Estimates, from a fitted model

# ML-estimated highest zone-center phonon frequency [cm⁻¹]; ML-estimated bulk modulus [GPa]
Cs3N (cesium nitride): 281, 10.3
Na4BeP2 (sodium beryllium phosphide): 709, 27.0
EuFe3(BO3)4: 1325, 165
KYbC2F8: 1133, 21.0
Gd0.97Eu0.03H3O3: 3450, 71
Na2Si2Ni: 498, 39.7
Hf0.23Zr0.77SiO4: 1020, 231
TeSb2S2: 267, 32.3
CoVSO7: 1318, 52
La16H8Cl2Br2O2: 752, 56
K2LiYBr6 (potassium lithium yttrium bromide): 239, 16.6
Nd0.9Eu0.1OF: 531, 122
Pd3TeS3Cl: 413, 52
Ca2Re2O7 (calcium rhenium oxide): 738, 173
LiLaTe2 (lithium lanthanum telluride) (I-42d): 243, 37.3
Ti0.87Sb0.13O2: 855, 194
Cs2NiH2C4S3.92Ti0.08O: 2646, 14.1
EuMoO4 (europium molybdenum oxide): 807, 89
InAs3O9 (Cc): 998, 50
As2BaBe2: 513, 62
Mn2ZnGe2Bi2O10: 824, 92
Ni2V2Se7: 314, 55
YTlS2 (yttrium thallium sulfide): 268, 48.5
Sr3Ca2Hf2N6 (strontium calcium hafnium nitride): 678, 100